# Approximate values from a learned model for possibly hypothetical materials (not simulated directly)

crystalline VCo on amorphous ZrO2 was studied in ML-DFT-r2SCAN (remark: a learned potential made the glass), where its work of separation with slabs frozen at the interface geometry equals 3.52 J m⁻².
Within ML-r2SCAN+rVV10, Ba<sub>8</sub>SrCa<sub>7</sub>Bi<sub>24</sub> (#186) is found to have a predicted band-gap energy of 0.00 eV.
A neutral boron vacancy in Nb<sub>2</sub>CrB<sub>2</sub> (#127) (at the B-rich extreme) was studied in ML-DFT-r2SCAN, where its defect formation enthalpy ΔH<sub>f</sub> equals 3.05 eV.
Within ML-DFT-r2SCAN, an AuCu contact on In<sub>2</sub>AsP (110) is found to have an energy per unit interface area of 0.63 J m⁻².
amorphous (TiO<sub>2</sub>)<sub>0.824</sub>(Ta<sub>2</sub>O<sub>5</sub>)<sub>0.176</sub> was studied in ML-DFT-r2SCAN (remark: a learned potential made the glass), where its static dielectric constant ε<sub>0</sub> equals 26.8.
Within an ML model of a learned potential, amorphous Ta51Si34Gd10Ti5 oxide is found to have a mass per unit volume of 5.10 g/cm^3.
Within ML-DFT-r2SCAN, Ba<sub>6</sub>V<sub>6</sub>Cr<sub>5</sub>Ge<sub>8</sub>Ru<sub>15</sub> (#5) is found to have a plasma frequency of 1.60 eV.
amorphous Si<sub>46</sub>C<sub>25</sub>N<sub>19</sub>H<sub>10</sub> (at.%, density 2.433 g/cm³) was studied in ML-DFT-r2SCAN (remark: a learned potential made the glass), where its static dielectric constant ε<sub>0</sub> equals 9.5.